Machine-learning estimates for possibly hypothetical materials

Q: What does ML-DFT (r2SCAN) give for Sn2Zn2Sr [C2/m, no. 12]?
A: The total DOS at the Fermi energy is 0.102 per eV per atom.

Q: What does ML-DFT (r2SCAN) give for Fe5Ga2Al5Ti3Mg5 [P4mm, no. 99]?
A: The total DOS at the Fermi energy is 0.406 per eV per atom.

Task: estimate the ML-DFT (r2SCAN) result for NbHfC [Pmn2_1, no. 31].
Answer: total DOS at the Fermi energy 0.392 per eV per atom

Task: estimate the ML-DFT (r2SCAN) result for ordered Te0.5Se0.5MoRu [Ima2, no. 46].
Answer: total DOS at the Fermi energy 0.342 per eV per atom

Q: What does ML-optB86b-vdW give for BaMnIrP2 [I-4m2]?
A: The total DOS at the Fermi energy is 0.464 per eV per atom.

Task: estimate the ML-DFT (r2SCAN) result for B6SbTe7Ir8Pd8 [P-6m2, no. 187].
Answer: total DOS at the Fermi energy 0.364 per eV per atom

Q: What does ML-DFT (r2SCAN) give for Pd2Ni2AgHf2As4 [Pm, no. 6]?
A: The total DOS at the Fermi energy is 0.362 per eV per atom.

Q: What does ML-DFT-PBEsol give for Hg2AgTi5 [P4_2/mcm, no. 132]?
A: The total DOS at the Fermi energy is 1.07 per eV per atom.